These calculated values have been blurred a little, so none is exact

approximate HSE06 gives Y replacing a Hf atom next to the O vacancy in HfSiO4 (space group I41/amd) a (-2/-3) level measured from the valence band maximum of 6.9 eV.
approximate HSE06 gives Si in place of one Hf atom next to an O atom at an interstitial site in polar orthorhombic HfO2 a +2/+1 level, VBM-referenced of 1.27 eV.
approximate HSE06 gives an extra, interstitial copper atom beside calcium at an aluminum site in α-Al2O3 (space group R-3c) a +2/+1 ionization level above the VBM of 1.61 eV.
approximate HSE06 predicts that aluminum substituting for zirconium next to titanium substituting for hafnium in Hf0.5Zr0.5O2 in hafnia's polar orthorhombic form, with Hf and Zr in alternate (001) planes has a -1/-2 level relative to the VBM of 4.03 eV.
approximate HSE06 predicts that the 1NN complex of a single O vacancy with a vacancy on the Zr sublattice in monoclinic ZrO2 (space group P21/c) (remark: the host may rearrange around v_O–v_Zr(+2); a lower state of v_O–v_Zr(+2) may be missing; the host may rearrange around v_O–v_Zr(+1)) has an energy of the +2/+1 transition above the valence band top of 0.54 eV.
approximate HSE06 predicts that Mg on Ga's site next to a vacancy of As in zinc-blende GaAs has a transition level above valence band (-1/-2) of 1.58 eV.
approximate HSE06 predicts that the nearest-neighbour configuration of Be at a site normally held by Si and one Ga atom in place of a host Si atom in 4H-SiC (remark: Be_Si–Ga_Si(+1) may not be converged; at or just beyond a band edge in HSE06) has a +1/0 ionization level above the VBM of 0.25 eV.
approximate HSE06 predicts that the nearest-neighbour pair of N at a site normally held by B and a single Be atom replacing B in h-BN (space group P63/mmc) has a E(0/-1) − E_VBM of 3.6 eV.
approximate HSE06 gives a complex of an In_Ga substitution and interstitial F in wurtzite GaN (space group P63mc) (remark: In_Ga–F_i(+1) is lower with its parts further apart; In_Ga–F_i can rearrange into a lower defect; the host may rearrange around In_Ga–F_i(+1)) a transition level above valence band (+1/-1) of 0.45 eV.
approximate HSE06 gives B on Al's site next to Si on Al's site in wurtzite AlN a position of the 0/-1 level above the VBM of 4.95 eV.